amorphous Hf51Mo31W18 oxide; ML-r2SCAN+rVV10 (remark: a learned potential made the glass); ρ 6.76 g/cc
amorphous cobalt-nickel-tantalum-yttrium (41 at.% Co, 27 at.% Ni, 23 at.% Ta and 9 at.% Y); ML-r²SCAN (remark: a learned potential made the glass); ρ 10.75 g/cc
amorphous Ca17.4Al16.1Si11.2O38.2N17.1; ML-r2SCAN+rVV10 (remark: a learned potential made the glass); ρ 2.95 g/cc
amorphous In37Sn31Ga18Mg14 oxide; ML-r2SCAN+rVV10 (remark: a learned potential made the glass); ρ 6.17 g/cc
amorphous Nb71Si29; ML-r²SCAN (remark: a learned potential made the glass); ρ 7.22 g/cc
amorphous gallium-germanium-arsenic-selenium (15 at.% Ga, 34 at.% Ge, 20 at.% As and 31 at.% Se); ML-r2SCAN+rVV10 (remark: a learned potential made the glass); ρ 4.95 g/cc
amorphous (La0.66Y0.34)2O3; ML-r2SCAN+rVV10 (remark: a learned potential made the glass); ρ 5.84 g/cc
amorphous Si57La43 oxynitride with 69% N; ML-r2SCAN+rVV10 (remark: a learned potential made the glass); ρ 4.80 g/cc
amorphous Ta83W8Mo9; ML-r²SCAN (remark: a learned potential made the glass); ρ 15.57 g/cc
amorphous cobalt-silicon-boron-phosphorus (60 at.% Co, 19 at.% Si, 10 at.% B and 11 at.% P); ML-r²SCAN (remark: a learned potential made the glass); ρ 7.20 g/cc
amorphous iron-zirconium-boron-phosphorus (65 at.% Fe, 4 at.% Zr, 10 at.% B and 21 at.% P); ML-r²SCAN (remark: a learned potential made the glass); ρ 6.82 g/cc
amorphous Al26.8B20.2O18N35; ML-r2SCAN+rVV10 (remark: a learned potential made the glass); ρ 2.78 g/cc
amorphous silicon lanthanum aluminum oxynitride (La/(Si+La+Al) = 0.13, Al/(Si+La+Al) = 0.11, N/(N+O) = 0.13); ML-r2SCAN+rVV10 (remark: a learned potential made the glass); ρ 3.08 g/cc
amorphous nickel-boron-nitrogen (45 at.% Ni, 37 at.% B and 18 at.% N); ML-r²SCAN (remark: a learned potential made the glass); ρ 6.25 g/cc
amorphous Ti80Hf20 oxynitride with 72% N; ML-r2SCAN+rVV10 (remark: a learned potential made the glass); ρ 5.54 g/cc
amorphous Al16Ti13.4La7.8O62.7; ML-r2SCAN+rVV10 (remark: a learned potential made the glass); ρ 4.28 g/cc